Properties predicted by machine learning for real and hypothetical materials

| compound | symmetry | system | theory | remark | result |
|---|---|---|---|---|---|
| In0.8125Ga0.1875As/In0.375Ga0.625As0.4375Sb0.5625 on GaSb(110) | - | - | ML-HSE06 with spin–orbit coupling | this method failed a lab check | conduction band offset ΔEc (positive if lower in In0.8125Ga0.1875As) 0.5 eV |
| Fm-3m SrF2(111) on Pnma BiF3(010) | - | - | ML-r2SCAN+rVV10 with HSE06 band edges | - | valence band offset ΔEv (positive if lower in BiF3) -0.9 eV |
| Ag4CoZnSr2F13 | P1, No. 1 | - | ML-DFT-r2SCAN | - | high-frequency dielectric constant ε∞ (r2SCAN) 3.2 |
| SrCa2Pd | Pnma | - | ML-DFT-r2SCAN | - | predicted band gap 0.0 eV |
| In0.875Al0.125As/InAs0.0625P0.9375, pseudomorphic on Al0.125Ga0.875Sb(001) | - | - | ML-HSE06 with spin–orbit coupling | this method failed a lab check | valence band offset ΔEv (positive if lower in InAs0.0625P0.9375) 0.2 eV |
| melt-quenched amorphous 70.9Al2O3·29.1ZrO2 | - | - | ML-r2SCAN+rVV10 | a learned potential made the glass | density ρ 3.7 g/cm^3 |
| Ru5Sc4Y(10-14) surface | R-3m, No. 166 | - | ML-DFT-r2SCAN | - | vacuum work function 3.5 eV |
| Cs4BaP | P4/nmm | - | ML-DFT-r2SCAN | - | modulus of elasticity in shear 3.6 GPa |
| AgCuFe2Cd2F18 | Cmce, No. 64 | - | ML-DFT-r2SCAN | - | predicted band gap 0.6 eV |
| CH10AlFN2O6P2 | Cmcm | O vacancy | ML-DD-RSH-CAM | further charges may be stable | donor level (+1/0) above Ev 4.8 eV |
| MnSb2O4 | P42/mbc | - | ML-DFT-r2SCAN | - | average electron effective mass 1.0 m0 |
| yttrium hafnate (Y2Hf2O7) | C2/m, No. 12 | point defect N_O, growth conditions giving the lowest defect formation energy | ML-r2SCAN with HSE06 band edges | further charges may be stable | formation energy ΔEf with the Fermi level at the center of the bandgap 1.6 eV |